a Fe(110) coating on rock salt-type CaO(110) was studied in ML-r²SCAN+rVV10 with HSE06 band edges, where its n-type Schottky barrier equals 1.79 eV.

Within ML-r²SCAN+rVV10 with HSE06 band edges, V(110) on KTaO3(110) (cubic perovskite structure) is found to have an n-type Schottky barrier of -0.35 eV.

Within ML-r²SCAN+rVV10 with HSE06 band edges, an Al3Sc(111) coating on HfO2(101) (tetragonal zirconia type) is found to have an n-type Schottky barrier of 1.87 eV.

Cd(0001) on BiOCl(001) (matlockite structure) was studied in ML-r²SCAN+rVV10 with HSE06 band edges, where its n-type Schottky barrier equals -0.17 eV.

Within ML-r²SCAN+rVV10 with HSE06 band edges, a Rh(111) coating on M′-fergusonite-type YTaO4(010) is found to have an n-type Schottky barrier of 1.51 eV.

a Tl(0001) coating on B-type pentoxide-type Nb2O5(111) was studied in ML-r²SCAN+rVV10 with HSE06 band edges, where its n-type Schottky barrier equals 0.50 eV.

Within ML-r²SCAN+rVV10 with HSE06 band edges, a Ni(001) coating on fluorite-type CaF2(111) is found to have an n-type Schottky barrier of 3.67 eV.

Within ML-r²SCAN+rVV10 with HSE06 band edges, a Zr(0001) coating on pseudobrookite-type Ta3N5(011) is found to have an n-type Schottky barrier of 0.16 eV.

Within ML-r²SCAN+rVV10 with HSE06 band edges, a Cu(001) coating on ZrO2(210) (polar orthorhombic hafnia type) is found to have an n-type Schottky barrier of 1.95 eV.

Within ML-r²SCAN+rVV10 with HSE06 band edges, a Ru(0001) coating on K2NiF4-type Sr2TiO4(001) is found to have an n-type Schottky barrier of 0.83 eV.

Pb(001) on Ta3N5(011) (pseudobrookite structure) was studied in ML-r²SCAN+rVV10 with HSE06 band edges, where its n-type Schottky barrier equals 0.00 eV.

Within ML-r²SCAN+rVV10 with HSE06 band edges, Li(110) on InTaO4(010) (wolframite structure) is found to have an n-type Schottky barrier of 1.02 eV.